Values estimated by a neural network (not calculations).

formula	symmetry	system	theory	remark	result
MgSb2O4	P42/mbc	Sn on Sb's site	ML-r2SCAN with HSE06 band edges	further charges may be stable	(0/−) defect level above the top of the valence band 1.46 eV
monoclinic C6H4NaNO3	P2_1/c	-	ML-r2SCAN+rVV10	-	shear modulus 8.9 GPa
monoclinic Sr11Al14O32	C2	aluminum-on-strontium antisite defect	ML-DD-RSH-CAM	further charges may be stable	(0/−) defect level above the top of the valence band 6.22 eV
Mg4Ni5O10	R3	at 300 K	ML-r2SCAN	-	isotope-pure lattice thermal conductivity (LTC) 12.4 W/m·K
rhombohedral Zn2SeS	R3m	aluminum substituting for zinc, under the most favorable growth conditions for the defect	ML-r2SCAN with HSE06 band edges	further charges may be stable	formation energy (EF = Eg/2) -0.20 eV
monoclinic Tl2BaNp3O12	C2/m	-	ML-r2SCAN+U	-	ΔHf -2.54 eV/atom
1L-PtSe2 in contact with V(110)	-	-	ML-r2SCAN+rVV10 with HSE06 band edges	this method failed a lab check	electron injection barrier 1.48 eV
Al12CoIr2Os4Ru2	R-3m	-	ML-r2SCAN	-	estimated bandgap 0.00 eV
trigonal Mg3Hf2N4 (01-12)	P-3m1	-	an ML model of the study of adsorption in HSE06+D4 (starting from r2SCAN's structures)	-	E_ads of CO (HSE06+D4) -1.67 eV
hexagonal Nb3Se4(10-10)/orthorhombic YF3(010) junction	-	-	ML-r2SCAN+rVV10	this method failed a lab check	work of separation per unit area 0.62 J/m^2
TiNiGa/ZnTe(001) contact	-	-	ML-r2SCAN with HSE06 band edges	this method failed a lab check	electron injection barrier 1.28 eV
InGaAs (In fraction 0.5)/Zn0.5625Mg0.4375S0.125Se0.6875Te0.1875 on In0.125Ga0.875As(001)	-	-	ML-HSE06 + spin-orbit coupling	this method failed a lab check	conduction band discontinuity ΔEc (positive if higher in the second layer) 0.67 eV